Values estimated by a neural network (not first-principles results).

formula; symmetry; case; functional; remark; result
ScPt₂Hf; No. 225; neutral vacancy on the scandium sublattice (VSc), μ_Sc at the Sc-rich limit; ML-r²SCAN; -; defect formation energy 2.39 eV
InBi on AlAs(110); -; -; ML-r2SCAN with HSE06 band edges; this method failed a lab check; electron barrier 1.09 eV
Fm-3m BaO(100) on Cmcm SnSe(010); -; -; ML-r2SCAN+rVV10; this method failed a lab check; work of separation 0.57 J/m²
Li3TbTe3; R-3; -; ML-HSEsol; -; energy of formation -1.35 eV/atom
Al3Ru on amorphous HfO2; -; -; ML-r²SCAN; a learned potential made the glass; unrelaxed work of separation 2.07 J/m²
Li3In3(PO4)4; C2/c; -; ML-r2SCAN+U; -; hole mass 7.8 m_e
AuNaRh₄Se₈; No. 216; (Au_Na + Na_Au) defect complex, charge: 0; ML-r²SCAN; -; energy to exchange two nearby atoms 0.28 eV
Gd₃LuSc₄P₈; No. 123; -; ML-r²SCAN; -; bulk modulus 94 GPa
Ca₂SiO₄; No. 139; oxygen-site chlorine (ClO); ML-HSE; further charges may be stable; transition level above valence band (+1/0) 6.03 eV
Ba₂Zn₃Sn₉Pt₇; No. 174; -; ML-r²SCAN; -; energy of formation -0.59 eV/atom
stack of two Bi₂SeTe₂ monolayers; -; -; ML-r2SCAN+rVV10; this method failed a lab check; work of separation 0.296 J/m²
amorphous Si90Mg10 oxynitride with 30% N; -; -; ML-r2SCAN+rVV10; a learned potential made the glass; Young's modulus 119 GPa
BaAuGaSe₃; No. 124; (Au_Se + Se_Au) defect complex, charge: 0; ML-r²SCAN; -; energy to exchange two nearby atoms 2.06 eV
MgCdSi2P4; I-4; In on Si's site; an ML model of the study of a defect (r2SCAN, against HSE06's band edges); further charges may be stable; defect's formation energy in mid-gap, under the growth that favours it 0.82 eV
BaCoPbWO6; C2/m; -; ML-HSE06, on the structure from r2SCAN; -; electronic permittivity 4.89
largely disordered PtTi/SiO₂; -; -; ML-r²SCAN; "a learned potential made the glass; this method failed a lab check"; effective work function 3.93 eV
Ni(NO3)2·2H2O; P21/c; -; ML-r2SCAN+U+rVV10; without LO-TO splitting; top optical phonon 3641 cm-1
LiZnO; No. 142; -; ML-r²SCAN; -; electronic permittivity by r2SCAN 5.13
single-layer h-BN supported on AuAl₂(111); -; -; ML-r2SCAN+rVV10 with HSE06 band edges; this method failed a lab check; electron barrier 2.41 eV
ThPd₆Bi₂; No. 164; -; ML-r²SCAN; -; plasma frequency 3.95 eV
AcCo₂GeN; No. 63; -; ML-r²SCAN; -; bulk modulus 117 GPa
SrMn₂(P₂O₇)₂; No. 2; -; ML-r2SCAN+U; -; bulk modulus 67 GPa
Mg3CoNiIr2Rh4; Cmc21; -; ML-r²SCAN; -; predicted band gap 0.00 eV
Li₂Ti₃Ir₂NiIn₃(001); No. 119; -; ML-r²SCAN; -; surface energy 1.62 J/m2